Estimates, from a fitted model

Each compound, then its ML-estimated lattice thermal conductivity [W/(m K)]
Al3P2Bi | 13.8
Al<sub>2</sub>GdPd | 4.99
AgNaSe<sub>2</sub> | 0.64
AlCeTm | 3.46
Ti3SiAs7 | 4.88
Ag<sub>3</sub>Al<sub>3</sub>Hg<sub>6</sub>S<sub>14</sub>Sn | 0.437
Cr<sub>2</sub>SSb | 4.53
MnSb<sub>2</sub>Te | 1.26
As<sub>2</sub>Be<sub>3</sub> | 15.5
AuLuMn<sub>3</sub>P | 4.31
Pt<sub>0.99</sub>Rh<sub>0.01</sub>As<sub>2</sub> (Pa-3, no. 205) | 18.3
Bi2YS2 | 1.68
Pd0.09Cu4.91Nb | 4.71
Rb3InAs2 | 0.64
AlInMgSe<sub>4</sub> | 3.80
Cs<sub>2</sub>Se | 0.83
Ni<sub>2</sub>Si<sub>2</sub>Sr | 7.0
AlInSe<sub>4</sub>Zn | 4.31
GdNaSe<sub>2</sub> | 2.38
NaNiSb | 2.40
ScAgBi (P63mc) | 2.12
Nb2PO10 | 3.10
OReSe | 20.8
Ru<sub>0.9</sub>Pd<sub>0.1</sub>Se | 3.97